Machine-learning estimates, not calculations

a Si(100) (Fd-3m)/Ca4Al6O13(100) (I-43m) junction was studied in ML-estimated r2SCAN+rVV10, where its interfacial work of separation equals 1.1 J m⁻².
Within ML-estimated r2SCAN+rVV10, a ScS(100) (Fm-3m)/Mg4Nb2O9(0001) (P-3c1) junction (remark: this method failed a lab check: work of separation) is found to have an interfacial work of separation of 0.7 J m⁻².
a TbMg(110) (Pm-3m)/SiO2(10-10) (P3221) junction was studied in ML-estimated r2SCAN+rVV10 (remark: this method failed a lab check: work of separation), where its interfacial work of separation equals 3.4 J m⁻².
Within ML-estimated r2SCAN+rVV10, an YSi2(101) (I41/amd)/CaNb2O6(100) (Pbcn) junction (remark: this method failed a lab check: work of separation) is found to have an interfacial work of separation of 1.3 J m⁻².
Within ML-estimated r2SCAN+rVV10, Pm-3m NbIr3(111) on Pm-3m TmAu(111) is found to have an interfacial work of separation of 3.6 J m⁻².
Within ML-estimated r2SCAN+rVV10, a Co2MnSn(100) (Fm-3m)/FeGa3(101) (P42/mnm) junction (remark: this method failed a lab check: work of separation) is found to have an interfacial work of separation of 3.6 J m⁻².
a BaZnOS(001) (Cmcm)/BiCuS2(001) (Pnma) junction was studied in ML-estimated r2SCAN+rVV10, where its interfacial work of separation equals 0.7 J m⁻².
a NbO(100) (Pm-3m)/KSmS2(10-14) (R-3m) junction was studied in ML-estimated r2SCAN+rVV10 (remark: this method failed a lab check: work of separation), where its interfacial work of separation equals 1.6 J m⁻².
Within ML-estimated r2SCAN+rVV10, a Sb2Te3(0001) (R-3m)/B(10-11) (R-3m) junction is found to have an interfacial work of separation of 1.6 J m⁻².
a CoAl(100) (Pm-3m)/Fe3O4(100) (Fd-3m) junction was studied in ML-estimated r2SCAN+rVV10, where its interfacial work of separation equals 3.6 J m⁻².
a V3B4(110) (Immm)/Ge(100) (Fd-3m) junction was studied in ML-estimated r2SCAN+rVV10 (remark: this method failed a lab check: work of separation), where its interfacial work of separation equals 2.5 J m⁻².
Within ML-estimated r2SCAN+rVV10, a Cu3Au(100) (Pm-3m)/TmTl(100) (Pm-3m) junction is found to have an interfacial work of separation of 3.2 J m⁻².
La(001) deposited on VSi-ended V3Si(001) was studied in ML-estimated r2SCAN+rVV10 (remark: this method has passed no lab check, and failed one on pairs that react), where its interfacial work of separation equals 2.9 J m⁻².
Within ML-estimated r2SCAN+rVV10, a TiH2(101) (I4/mmm)/MgCN2(01-12) (R-3m) junction (remark: this method failed a lab check: work of separation) is found to have an interfacial work of separation of 0.9 J m⁻².
a BaPd(111) (Cmcm)/Pr2O2S(01-11) (P-3m1) junction was studied in ML-estimated r2SCAN+rVV10 (remark: this method failed a lab check: work of separation), where its interfacial work of separation equals 0.7 J m⁻².
a Pb(111) (Fm-3m)/CoSn2(101) (I4/mcm) junction was studied in ML-estimated r2SCAN+rVV10, where its interfacial work of separation equals 1.1 J m⁻².
a Cu2CdSiS4(010) (Pmn21)/RbCaF3(100) (Pm-3m) junction was studied in ML-estimated r2SCAN+rVV10, where its interfacial work of separation equals 0.4 J m⁻².
Within ML-estimated r2SCAN+rVV10, an In(101) (I4/mmm)/NbAu2(10-11) (P6/mmm) junction is found to have an interfacial work of separation of 2.2 J m⁻².
Within ML-estimated r2SCAN+rVV10, Fd-3m YNi2(100) on P213 PtAl(110) is found to have an interfacial work of separation of 3.3 J m⁻².
Within ML-estimated r2SCAN+rVV10, a SnF3(111) (Fm-3m)/Cs2GeF6(111) (Fm-3m) junction is found to have an interfacial work of separation of 0.2 J m⁻².
Mo(110) deposited on β-gallia-type Ga2O3(010) was studied in ML-estimated r2SCAN+rVV10 (remark: this method failed a lab check: a work of adhesion's change between two substrates), where its interfacial work of separation equals 3 J m⁻².
a CoB(001) (Pnma)/HgIn(10-14) (R-3m) junction was studied in ML-estimated r2SCAN+rVV10, where its interfacial work of separation equals 2.3 J m⁻².
Within ML-estimated r2SCAN+rVV10, a Ba2In2O5(100) (Ima2)/InP(110) (F-43m) junction is found to have an interfacial work of separation of 2.2 J m⁻².
Within ML-estimated r2SCAN+rVV10, a Ti(10-11) (P63/mmc)/Au(111) (Fm-3m) junction is found to have an interfacial work of separation of 4.2 J m⁻².